Estimated by a model fitted to DFT

Pmn21 TaIrTe4(001) on Cmcm CaAg(001) by ML-r2SCAN+rVV10 -> work of separation 1.04 J m-2
cubic LaSn3 (100)/AuCu3-type TmIn3 (110) by ML-r2SCAN+rVV10 -> work of separation 1.65 J m-2
hexagonal Ru (0001)/cubic CsHgF3 (100) by ML-r2SCAN+rVV10 (remark: this method failed a lab check: work of separation) -> work of separation 2.01 J m-2
orthorhombic CaAg (001)/hexagonal PbI2 (0001) by ML-r2SCAN+rVV10 (remark: this method failed a lab check: work of separation) -> work of separation 0.72 J m-2
cubic HfW2 (111)/α-Pa (110) by ML-r2SCAN+rVV10 -> work of separation 5.29 J m-2
marcasite-type NiSb2 (101)/bcc Li (100) by ML-r2SCAN+rVV10 -> work of separation 1.83 J m-2
orthorhombic PdGe (011)/hexagonal Re (10-10) by ML-r2SCAN+rVV10 -> work of separation 3.2 J m-2
P63/mmc Dy(0001) on P-6m2 MoC(10-11) by ML-r2SCAN+rVV10 -> work of separation 3.52 J m-2
P63/mcm Hf5Al3N(10-10) on I4/mmm Hf3Te2(001) by ML-r2SCAN+rVV10 -> work of separation 0.86 J m-2
Tl(0001) on ZrC(110) (rock salt structure) by ML-r2SCAN+rVV10 (remark: this method has passed no lab check, and failed one on pairs that react) -> work of separation 1.83 J m-2
bcc V (110)/cubic Cs2TeCl6 (111) by ML-r2SCAN+rVV10 (remark: this method failed a lab check: work of separation) -> work of separation 2.19 J m-2
orthorhombic RuP2 (010)/rhombohedral NaNO3 (0001) by ML-r2SCAN+rVV10 -> work of separation 1.35 J m-2
tetragonal Ta2Ni (110)/hexagonal Ti (10-10) by ML-r2SCAN+rVV10 -> work of separation 5.26 J m-2
rhombohedral LaAlO3 (10-14)/orthorhombic Rb2ZnCl4 (010) by ML-r2SCAN+rVV10 -> work of separation 0.78 J m-2
hexagonal Re (0001)/tetragonal KAgO (101) by ML-r2SCAN+rVV10 (remark: this method failed a lab check: work of separation) -> work of separation 1.55 J m-2
orthorhombic KNbO3 (010)/rhombohedral AlF3 (10-14) by ML-r2SCAN+rVV10 -> work of separation 1.43 J m-2
P42/mnm RuO2(101) on C2/m Ta2Te3(20-1) by ML-r2SCAN+rVV10 -> work of separation 0.47 J m-2
hexagonal V2AlC (0001)/zinc-blende AlSb (111)B by ML-r2SCAN+rVV10 (remark: this method failed a lab check: work of separation) -> work of separation 3.29 J m-2
P6/mmm TiB2(0001) on Pm-3m TiTc(100) by ML-r2SCAN+rVV10 -> work of separation 5.7 J m-2
AgMg (110)–SiO2 (100) (rutile type) interface by ML-r2SCAN+rVV10 (remark: this method failed a lab check: a work of adhesion's change between two substrates) -> work of separation 0.51 J m-2
orthorhombic V3B4 (001)/rutile RuO2 (100) by ML-r2SCAN+rVV10 -> work of separation 5.09 J m-2
cubic CdS (111)A/hexagonal Li3P (0001) by ML-r2SCAN+rVV10 -> work of separation 1.39 J m-2
R-3m RbPrSe2(10-14) on Fd-3m C(111) by ML-r2SCAN+rVV10 -> work of separation 1.3 J m-2
hexagonal ZnO (0001)A/tetragonal Bi2O2Se (112) by ML-r2SCAN+rVV10 -> work of separation 1.45 J m-2